Crystal  Symmetry  Case  Method  Work function [eV]
Ba₃Al₂P₂ (001)  Immm  -  ML-PBEsol  1.85
Sr₃Pd₂Zn (101)  Pnma  -  ML-PBEsol  2.49
Pt4BeZn3  P4/mmm  (110) surface  ML-r2SCAN  4.97
Ta₄GeC₂Sb₂ (103)  P4/mmm  -  ML-r2SCAN  4.26